Estimates for ideal, clean interfaces

ML-estimated r²SCAN+rVV10 run on BeF₂(101̄0) covered by AlGaN₂(010) [wurtzite (10-10)] finished: work of separation = 1.63 J/m²
ML-estimated r²SCAN+rVV10 run on interface between Ce(111) and RuB₂(110) (ruthenium diboride structure) (remark: this method has passed no lab check, and failed one on pairs that react) finished: work of separation = 3.76 J/m²
ML-estimated r²SCAN+rVV10 run on interface between Al(111) and HfSi(111) (FeB structure) (remark: this method has passed no lab check, and failed one on pairs that react) finished: work of separation = 2.25 J/m²
ML-estimated r²SCAN+rVV10 run on Ca₃BiN(100) covered by HfGeO₄(001) finished: work of separation = 1.99 J/m²
ML-estimated r²SCAN+rVV10 run on Ta₃N₅(001) covered by CsBr(110) finished: work of separation = 0.58 J/m²
ML-estimated r²SCAN+rVV10 run on Fm-3m TiN(100) on Pm-3m RbAu(110) (remark: this method failed a lab check: work of separation) finished: work of separation = 0.73 J/m²
ML-estimated r²SCAN+rVV10 run on Fd-3m YNi2(110) on R-3m PtCoO2(0001) finished: work of separation = 5.74 J/m²
ML-estimated r²SCAN+rVV10 run on LaH₂(111) covered by Ti(101̄0) finished: work of separation = 2.15 J/m²